Machine-learning estimates, not calculations

surrogate DFT-HSE06 run on monoclinic HfO2, substitutional fluorine on the oxygen site paired with substitutional boron on the hafnium site finished: binding energy Eb (energy cost of separating the pair) for B_Hf⁻³ + F_O⁺¹ -> (B_Hf–F_O)⁻² = 1.42 eV